Estimates for ideal, clean interfaces

cubic Fe(110)/tetragonal Ca$_{3}$BN$_{3}$(110) interface
functional: ML-r2SCAN+rVV10
remark: this method failed a lab check: work of separation
work of separation per unit area: 1.9 J m⁻²

cubic LaMg$_{3}$(100)/TiSi$_{2}$(021) (Cmcm) interface
functional: ML-r2SCAN+rVV10
work of separation per unit area: 2.2 J m⁻²

hexagonal V$_{2}$AlC(0001)/cubic Au(111) interface
functional: ML-r2SCAN+rVV10
work of separation per unit area: 4.4 J m⁻²

cubic Ni(110)/hexagonal Hf$_{5}$Si$_{3}$(10$\bar{1}$0) interface
functional: ML-r2SCAN+rVV10
work of separation per unit area: 4.3 J m⁻²

orthorhombic SiS$_{2}$(010)/hexagonal Sr$_{3}$GaN$_{3}$(0001) interface
functional: ML-r2SCAN+rVV10
work of separation per unit area: 0.3 J m⁻²

rhombohedral Bi(01$\bar{1}$5)/cubic ScPt(111) interface
functional: ML-r2SCAN+rVV10
work of separation per unit area: 1.7 J m⁻²

cubic TaC(100)/tetragonal Ti$_{5}$Se$_{4}$(110) interface
functional: ML-r2SCAN+rVV10
work of separation per unit area: 1.2 J m⁻²

orthorhombic CaAg(010)/trigonal SiO$_{2}$(10$\bar{1}$0) interface
functional: ML-r2SCAN+rVV10
remark: this method failed a lab check: work of separation
work of separation per unit area: 2.8 J m⁻²

cubic LaPb$_{3}$(111)/trigonal Co$_{2}$AlSi$_{2}$(0001) interface
functional: ML-r2SCAN+rVV10
work of separation per unit area: 1.7 J m⁻²

tetragonal Nb$_{4}$O$_{5}$(101)/orthorhombic Cu$_{2}$HgSiSe$_{4}$(010) interface
functional: ML-r2SCAN+rVV10
remark: this method failed a lab check: work of separation
work of separation per unit area: 1.4 J m⁻²

Pm-3m TmTl(110) on I4/mcm Ba3SiO5(110)
functional: ML-r2SCAN+rVV10
remark: this method failed a lab check: work of separation
work of separation per unit area: 1.6 J m⁻²

Fm-3m Th(110) on Im-3 IrAs3(110)
functional: ML-r2SCAN+rVV10
remark: this method failed a lab check: work of separation
work of separation per unit area: 3.7 J m⁻²

hexagonal NbN(10$\bar{1}$2)/hexagonal Ru(10$\bar{1}$1) interface
functional: ML-r2SCAN+rVV10
work of separation per unit area: 4.9 J m⁻²

HfO$_{2}$(010) (Pbca)/orthorhombic RuAl$_{2}$(101) interface
functional: ML-r2SCAN+rVV10
work of separation per unit area: 2.1 J m⁻²

tetragonal Ba$_{4}$As$_{2}$O(110)/orthorhombic BiF$_{3}$(100) interface
functional: ML-r2SCAN+rVV10
work of separation per unit area: 1.3 J m⁻²

P42/mnm CoF2(100) on P213 RuSi(100)
functional: ML-r2SCAN+rVV10
work of separation per unit area: 0.9 J m⁻²

cubic InTe(110)/orthorhombic ZrSi(010) interface
functional: ML-r2SCAN+rVV10
work of separation per unit area: 1 J m⁻²

rhombohedral Ga$_{2}$O$_{3}$(10$\bar{1}$1)/rhombohedral RbSmO$_{2}$(10$\bar{1}$4) interface
functional: ML-r2SCAN+rVV10
work of separation per unit area: 1.4 J m⁻²

Ca(001) on HfN(001) (rock salt structure)
functional: ML-r2SCAN+rVV10
remark: this method has passed no lab check, and failed one on pairs that react
interface separation energy: 1.4 J m⁻²

cubic PrCd(110)/cubic Ca$_{2}$Ta$_{2}$O$_{7}$(110) interface
functional: ML-r2SCAN+rVV10
remark: this method failed a lab check: work of separation
work of separation per unit area: 1.2 J m⁻²

orthorhombic Cu$_{2}$MgSiSe$_{4}$(010)/tetragonal Ag$_{2}$BaGeS$_{4}$(100) interface
functional: ML-r2SCAN+rVV10
work of separation per unit area: 0.5 J m⁻²

hexagonal MoC(10$\bar{1}$0)/hexagonal MoN(11$\bar{2}$0) interface
functional: ML-r2SCAN+rVV10
work of separation per unit area: 4.1 J m⁻²

Pm-3m HfIr3(110) on Pm-3m ScPt3(111)
functional: ML-r2SCAN+rVV10
work of separation per unit area: 4.2 J m⁻²

tetragonal ZrH$_{2}$(101)/tetragonal TeO$_{2}$(100) interface
functional: ML-r2SCAN+rVV10
remark: this method failed a lab check: work of separation
work of separation per unit area: 1.8 J m⁻²

tetragonal Mn$_{2}$Au(001)/hexagonal TaSi$_{2}$(10$\bar{1}$0) interface
functional: ML-r2SCAN+rVV10
work of separation per unit area: 3.5 J m⁻²

cubic CuCl(100)/TiO$_{2}$(112) (I4$_{1}$/amd) interface
functional: ML-r2SCAN+rVV10
work of separation per unit area: 0.8 J m⁻²

Fm-3m LaSb(100) on P3121 GeO2(10-11)
functional: ML-r2SCAN+rVV10
remark: this method failed a lab check: work of separation
work of separation per unit area: 1.7 J m⁻²

tetragonal Zr$_{2}$Ni(110)/triclinic CaGe$_{2}$O$_{5}$(010) interface
functional: ML-r2SCAN+rVV10
remark: this method failed a lab check: work of separation
work of separation per unit area: 2.9 J m⁻²

cubic HfMo$_{2}$(110)/cubic KMgF$_{3}$(110) interface
functional: ML-r2SCAN+rVV10
remark: this method failed a lab check: work of separation
work of separation per unit area: 1.2 J m⁻²

cubic RuAl(100)/cubic LaTe(100) interface
functional: ML-r2SCAN+rVV10
work of separation per unit area: 3.2 J m⁻²

P63/mmc WB2(0001) on R-3m KPrTe2(10-14)
functional: ML-r2SCAN+rVV10
remark: this method failed a lab check: work of separation
work of separation per unit area: 1.7 J m⁻²

Pnma Sb2Se3(101) on Pm-3m KTaO3(110)
functional: ML-r2SCAN+rVV10
work of separation per unit area: 0.5 J m⁻²